Compound	Space group	Functional	Modulus of rigidity (G) [GPa]
iron ruthenium germanide FeRuGe₃	P-4c2, tetragonal	ML-r²SCAN	86
intermetallic CaIn₃Zn₈	P3m1, trigonal	ML-r²SCAN	23.9
intermetallic CrAu₆In	P4/mmm, tetragonal	ML-r²SCAN	20.7
Sn₃Cd₃Li₄Na₂S₁₂	P2₁, monoclinic	ML-r2SCAN+rVV10	13.2
Pb₂SO₃F₂	Pbcn, orthorhombic	ML-r²SCAN	18.1
Ti5Mn2Fe2Ir6Rh3	Pmmm	ML-r²SCAN	111
W₃Cr₂NbSe₄S₈	C222, orthorhombic	ML-r2SCAN+rVV10	30.4
Pb₃Mg₃TeO₁₄As₂	P321, trigonal	ML-r²SCAN	28.6